Estimates, from a fitted model

ML-estimated mean atomic volume [Å³]:
CsCoIO3F = 18.88
monoclinic Cu2Sb9P3Se9Br2 [P2_1/c] = 27.6
BHClN = 13.94
Tb2Rh2O = 17.25
CeCd3 = 24.4
Sn0.2Si1.8Ir3 = 14.14
monoclinic La2HoVO6 [P2_1/c] = 13.56
AlC3NO2Cl5 = 21.7
tetragonal Zr2Sb2OsAu [I-42d] = 20.8
KSr4Al2B8Br3O18 = 13.50
CuMnO7P2 = 11.24
CdSe2O6F2 = 14.83
Eu2SeO6 = 13.05
InCu3 = 13.94
CeH2SeO5F = 12.26
Li3Er3P4S16 = 21.3
Cs2ZrPd3Se6 = 27.9
NaNi2P2 [I4/mmm] = 14.11
Eu6Mg3Tl2Se13 = 26.6
CdCu4OS4 = 17.16
SrVSi4H8O15 = 10.36
KLuCuO3 = 14.02
CaCr2S2 = 18.24
CuRh3 = 13.33
orthorhombic PTeH9 [Ima2] = 13.29
Ga2Co6Ni9Cl6O18 = 12.19
Pd0.75La0.25H = 11.40
K3SmFe3C12O12I = 18.56
cubic Ce4Rh7Sb6 [Im-3m] = 20.6
BiF6KNa2 = 15.89
BaYCo2O4.95S0.05 = 12.67
Bi2CuInO8 = 12.57